A fitted model's guesses (not simulated directly)

According to ML-r²SCAN and r²SCAN+rVV10, monoclinic Al2MgLi2P4S13 (space group C2, no. 5) has a static εr of 9.2.
At the ML-r²SCAN with hybrid band edges, after melting in r²SCAN level, amorphous In2O3 on SiGe (remark: this method failed a lab check) shows a conduction band offset (In2O3 minus SiGe) of -1.35 eV.
According to ML-r²SCAN, the (11-20) facet of hexagonal BeTb2SrGe2H2 (space group P-6m2, no. 187) has a γ_surf of 1.19 J/m².
According to ML-r²SCAN with HSE06's shift, amorphous Ge26Sb22Ag27Se25 (remark: a learned potential made the glass; this method failed a lab check) has a predicted Tauc bandgap Eg of 0.31 eV.
According to ML-r²SCAN, monoclinic U3Sn5O19 (space group C2, no. 5) has a bulk modulus B of 134 GPa.
At the ML-r²SCAN+U level, rhombohedral Mo2VCeO6 (space group R3, no. 146) shows a conduction-band effective mass of 13.6 m_0.
At the ML-HSE06 level, monoclinic ordered Zr0.75Ti0.25O2 (space group P21/c, no. 14) shows a predicted bandgap energy of 4.69 eV.
According to ML-r²SCAN with HSE06's shift, non-crystalline hafnium-germanium-tellurium-sulfur (4 at.% Hf, 23 at.% Ge, 14 at.% Te and 59 at.% S) (remark: a learned potential made the glass; this method failed a lab check) has a predicted Tauc bandgap Eg of 1.67 eV.
At the ML-r²SCAN+rVV10 level, amorphous Si56C19H25 at 1.916 g/cm³ (remark: a learned potential made the glass) shows a formation energy per atom (E_form) of 0.21 eV/atom.
According to ML-r²SCAN+D3, amorphous As24Ga10Si5Se54S7 (remark: a learned potential made the glass) has a predicted gap without tail states of 1.71 eV.
At the ML-r²SCAN+rVV10 level, trigonal InYPbCl6 (space group P-31c, no. 163) shows a conduction-band effective mass of 1.61 m_0.
At the ML-r²SCAN level, a-ZrO2 with a SbAl metal gate, with 4.5 O/nm² at the interface (remark: a learned potential made the glass; this method failed a lab check) shows an effective workfunction Φ_eff of 3.79 eV.
According to ML-r²SCAN with hybrid band edges, the a-Al0.7Hf0.3ON0.43/single-layer MoS2 insulator-semiconductor interface (remark: a learned potential made the glass; this method failed a lab check) has a conduction band offset (Al0.7Hf0.3O1N0.43 minus MoS2) of 2.00 eV.
At the ML-r²SCAN level, a pair of Ge_Sn and Sn_Ge antisite defects in monoclinic ordered NiGe0.25Sn0.75 (space group P21/m, no. 11) (charge: 0) shows a ΔE for site exchange of a nearby atom pair of 0.10 eV.
According to ML-r²SCAN, the (013) facet of orthorhombic Cr6BC3 (space group Amm2, no. 38) has a H adsorption energy (r2SCAN) of -0.64 eV.
According to ML-r²SCAN, the (021) surface of Tb2Fe2ZnGa5 (space group Ibam) has a work function Φ of 4.04 eV.